Surrogate-model predictions

I-42d CuGaS2(103) on Imm2 SrSi6N8(010) was studied in ML-r2SCAN+rVV10, where its interface separation energy equals 1.19 J m⁻². Within ML-r2SCAN+rVV10, Co2MnGa (111) [Fm-3m] grown on CuBS2 (110) [I-42d] (remark: this method failed a lab check: work of separation) is found to have an interface separation energy of 2.05 J m⁻². PtTe2 (0001) [P-3m1] grown on HfGe2 (001) [Cmcm] was studied in ML-r2SCAN+rVV10, where its interface separation energy equals 0.94 J m⁻². Within ML-r2SCAN+rVV10, Cu2GeTe3 (010) [Imm2] grown on InAs (110) [F-43m] (remark: this method failed a lab check: work of separation) is found to have an interface separation energy of 1.01 J m⁻². Within ML-r2SCAN+rVV10, YP (100) [Fm-3m] grown on MgSb2O6 (100) [P42/mnm] (remark: this method failed a lab check: work of separation) is found to have an interface separation energy of 1.35 J m⁻². KMgH3 (110) [Pm-3m] grown on BaTiO3 (11-20) [R3m] was studied in ML-r2SCAN+rVV10, where its interface separation energy equals 2.08 J m⁻². BaAl2O4 (10-10) [P6322] grown on CdCl2 (0001) [R-3m] was studied in ML-r2SCAN+rVV10, where its interface separation energy equals 0.28 J m⁻². MgB2 (0001) [P6/mmm] grown on Rh (100) [Fm-3m] was studied in ML-r2SCAN+rVV10, where its interface separation energy equals 5.47 J m⁻². Sb (0001) [R-3m] grown on FeAl6 (001) [Cmcm] was studied in ML-r2SCAN+rVV10, where its interface separation energy equals 0.98 J m⁻². Pt (100) [Fm-3m] grown on CoPt (001) [P4/mmm] was studied in ML-r2SCAN+rVV10, where its interface separation energy equals 4.67 J m⁻². the Cu (001)–rock salt-structured SrO (110) interface was studied in ML-r2SCAN+rVV10 (remark: this method failed a lab check: a work of adhesion's change between two substrates), where its work of interfacial separation per unit area equals 1.38 J m⁻². Within ML-r2SCAN+rVV10, Mo (110) [Im-3m] grown on ZnSnAs2 (110) [I-42d] (remark: this method failed a lab check: work of separation) is found to have an interface separation energy of 2.7 J m⁻².